These calculated values have been blurred a little, so none is exact

When Ga migration by the interstitial mechanism in Al2O3 [C2/m] (θ-phase, charge +1) is calculated with approximate r²SCAN, the migration barrier along [0 1 0] is 0.64 eV.

When Nᵢ diffusion in garnet Al₅Y₃O₁₂ (q = -1) is calculated with approximate r²SCAN, the migration barrier along [1 1 1̄] is 1 eV.